{"compound": "monoclinic Zr3TiSi6As2", "space_group": "C2/m", "method": "ML-r2SCAN, quasi-harmonic to first order", "r²SCAN orientation-averaged coefficient of linear thermal expansion at 300 K [10⁻⁶/K]": 9}
{"compound": "Ag(111) on CoSi(001) (FeSi structure)", "method": "ML-r2SCAN+rVV10", "remark": "this method failed a lab check", "reversible work per unit area to separate the interface into two free surfaces [J m-2]": 2.2}